ML-r2SCAN+rVV10 with HSE06 band edges predicts that C2/m Ni3Sn4(001) on I41/amd HfSiO4(110) (remark: this method failed a lab check) has an electron injection barrier of 2.36 eV.

ML-r2SCAN+rVV10 with HSE06 band edges predicts that Zr$_2$Ni(101) on top of YOF(0001) (remark: this method failed a lab check) has an electron injection barrier of 1.78 eV.

ML-r2SCAN+rVV10 with HSE06 band edges predicts that PdTe$_2$(0001) on top of YAlO$_3$(100), lattice match 2 (remark: this method failed a lab check) has an electron injection barrier of 4.06 eV.

ML-r2SCAN+rVV10 with HSE06 band edges gives TaO$_2$(100) on top of TiS$_3$(001) (remark: this method failed a lab check) an electron injection barrier of 0.24 eV.

ML-r2SCAN+rVV10 with HSE06 band edges predicts that MgPd(110) on top of ferroelectric orthorhombic HfO$_2$(110) (remark: this method failed a lab check) has an electron injection barrier of 1.96 eV.

ML-r2SCAN+rVV10 with HSE06 band edges gives Fm-3m LaMg3(110) on C2/m GaTe(20-1) (remark: this method failed a lab check) an electron injection barrier of 0.67 eV.

ML-r2SCAN+rVV10 with HSE06 band edges predicts that TaB$_2$(0001) on top of Rb$_2$PtC$_2$(10-10) (remark: this method failed a lab check) has an electron injection barrier of 1.48 eV.

ML-r2SCAN+rVV10 with HSE06 band edges predicts that ScNi$_2$(100) on top of LiCl(100), lattice match 2 (remark: this method failed a lab check) has an electron injection barrier of 2.93 eV.

ML-r2SCAN+rVV10 with HSE06 band edges gives Ni$_2$Si(001) on top of AlGaN$_2$(100) [wurtzite (11-20)] (remark: this method failed a lab check) an electron injection barrier of 1.96 eV.

ML-r2SCAN+rVV10 with HSE06 band edges gives V$_3$Ge(100) on top of InAs(100) (remark: this method failed a lab check) an electron injection barrier of -0.14 eV.

ML-r2SCAN+rVV10 with HSE06 band edges gives Au(100) on top of K$_2$PtS$_2$(001) (remark: this method failed a lab check) an electron injection barrier of 1.85 eV.

ML-r2SCAN+rVV10 with HSE06 band edges predicts that Im-3m Ta(110) on C2/c SrGeO3(100), fit 3 (remark: this method failed a lab check) has an electron injection barrier of 0.59 eV.

ML-r2SCAN+rVV10 with HSE06 band edges predicts that Cmcm BaPd(010) on Pm-3m KTaO3(110) (remark: this method failed a lab check) has an electron injection barrier of -0.33 eV.

ML-r2SCAN+rVV10 with HSE06 band edges gives Fm-3m Ag(100) on Fddd Sc2Te3(001) (remark: this method failed a lab check) an electron injection barrier of 0.15 eV.

ML-r2SCAN+rVV10 with HSE06 band edges predicts that CoGa(110) on top of Y$_2$SiO$_5$(10-1) (remark: this method failed a lab check) has an electron injection barrier of 2.63 eV.

ML-r2SCAN+rVV10 with HSE06 band edges gives PtIn$_2$(110) on top of CdTe(110) (remark: this method failed a lab check) an electron injection barrier of 0.33 eV.

ML-r2SCAN+rVV10 with HSE06 band edges predicts that ZrH$_2$(101) on top of trigonal SiO$_2$(10-10) (remark: this method failed a lab check) has an electron injection barrier of 3.12 eV.

ML-r2SCAN+rVV10 with HSE06 band edges predicts that the FePd (100)/Tl₂PtCl₆ (110) interface (remark: this method failed a lab check) has an electron injection barrier of 0.33 eV.

ML-r2SCAN+rVV10 with HSE06 band edges gives Na(110) on top of LaCuOSe(100) (remark: this method failed a lab check) an electron injection barrier of 0.92 eV.

ML-r2SCAN+rVV10 with HSE06 band edges gives Fm-3m Au(100) on C2/c LaNbO4(010) (remark: this method failed a lab check) an electron injection barrier of 1.75 eV.

ML-r2SCAN+rVV10 with HSE06 band edges predicts that WSi$_2$(001) on top of InSiTe$_3$(0001) (remark: this method failed a lab check) has an electron injection barrier of 0.04 eV.

ML-r2SCAN+rVV10 with HSE06 band edges gives NiAl(110) on top of Cu$_2$MgSiSe$_4$(010) (remark: this method failed a lab check) an electron injection barrier of 1.04 eV.

ML-r2SCAN+rVV10 with HSE06 band edges predicts that Fm-3m Au(111) on Pnma SrCaSn(100), fit 3 (remark: this method failed a lab check) has an electron injection barrier of 0.54 eV.

ML-r2SCAN+rVV10 with HSE06 band edges gives δ-NbN(100) on top of TbN(100) (remark: this method failed a lab check; 4f levels left out) an electron injection barrier of -0.28 eV.

ML-r2SCAN+rVV10 with HSE06 band edges gives TiAl$_3$(001) on top of K$_2$O(111) (remark: this method failed a lab check) an electron injection barrier of 2.51 eV.

ML-r2SCAN+rVV10 with HSE06 band edges gives SrAg$_5$(0001) on top of CsH(100), lattice match 3 (remark: this method failed a lab check) an electron injection barrier of 0.53 eV.

ML-r2SCAN+rVV10 with HSE06 band edges predicts that P4/mbm YB4(110) on P-3m1 SrMg2Sb2(0001) (remark: this method failed a lab check) has an electron injection barrier of 0.69 eV.

ML-r2SCAN+rVV10 with HSE06 band edges gives MoP(0001) on top of ZrSiO$_4$(110) (remark: this method failed a lab check) an electron injection barrier of 1.79 eV.

ML-r2SCAN+rVV10 with HSE06 band edges gives Im-3m Nb(110) on F-43m BP(110) (remark: this method failed a lab check) an electron injection barrier of 1.04 eV.

ML-r2SCAN+rVV10 with HSE06 band edges predicts that Fm-3m ZrN(100) on P63/mmc WSe2(0001) (remark: this method failed a lab check) has an electron injection barrier of 0.33 eV.

ML-r2SCAN+rVV10 with HSE06 band edges predicts that Ag(111) on top of MgSb$_2$O$_6$(001), lattice match 3 (remark: this method failed a lab check) has an electron injection barrier of 1.01 eV.

ML-r2SCAN+rVV10 with HSE06 band edges predicts that hexagonal NbN(10-11) on top of Li$_2$O(111) (remark: this method failed a lab check) has an electron injection barrier of 2.10 eV.